Estimated by a model fitted to DFT

{"compound": "HfZrO4", "space_group": "Pc", "system": "B substituting for Hf next to one As atom in place of a host Hf atom, an ordered alloy", "method": "estimated HSE06", "remark": "shallow levels aren't counted", "ε(0/-2) above the valence band maximum [eV]": 3.56}